| compound | method | remark | electron barrier from the first layer into the second [eV] |
|---|---|---|---|
| Sr₀.₅Pb₀.₅Sn₀.₅Ti₀.₅O₃/CaSn₀.₅Ge₀.₅O₃ heterojunction, strained to NaNbO₃ (001) | an ML model of a dielectric-dependent hybrid + spin-orbit coupling | this method failed a lab check | -0.41 |
| β-Al₀.₂₅In₀.₅Ga₁.₂₅O₃/β-Al₁.₅In₀.₂₅Ga₀.₂₅O₃ heterojunction, strained to β-Al₀.₂₅Ga₁.₇₅O₃ (010) | an ML model of a dielectric-dependent hybrid + spin-orbit coupling | this method failed a lab check | 1.32 |
| LaAl₀.₇₅Sc₀.₂₅O₃/AgNbO₃ heterojunction, strained to KNbO₃ (001) | an ML model of a dielectric-dependent hybrid + spin-orbit coupling | this method failed a lab check | -2.94 |
| LaGaO₃/Ba₀.₅Pb₀.₅TiO₃ heterojunction, strained to SrZr₀.₇₅Sn₀.₂₅O₃ (001) | an ML model of a dielectric-dependent hybrid + spin-orbit coupling | this method failed a lab check | -1.91 |
| β-Al0.75Ga1.25O3/β-Al1.5Ga0.5O3 on β-Ga2O3(−201) | an ML model of a dielectric-dependent hybrid + spin-orbit coupling | this method failed a lab check | 0.63 |
| β-In₀.₂₅Ga₁.₇₅O₃/β-Al₀.₇₅Ga₁.₂₅O₃ heterojunction, strained to β-Al₀.₇₅Ga₁.₂₅O₃ (−201) | an ML model of a dielectric-dependent hybrid + spin-orbit coupling | this method failed a lab check | 0.70 |
| β-Al₀.₇₅In₀.₅Ga₀.₇₅O₃/β-AlGaO₃ heterojunction, strained to β-Al₀.₂₅Ga₁.₇₅O₃ (001) | an ML model of a dielectric-dependent hybrid + spin-orbit coupling | this method failed a lab check | 0.89 |
| Ba₀.₅Sr₀.₅Hf₀.₂₅Ti₀.₇₅O₃/K₀.₅Na₀.₅Ta₀.₅Nb₀.₅O₃ heterojunction, strained to Ba₀.₅Ca₀.₅Sn₀.₇₅Ti₀.₂₅O₃ (001) | an ML model of a dielectric-dependent hybrid + spin-orbit coupling | this method failed a lab check | -0.23 |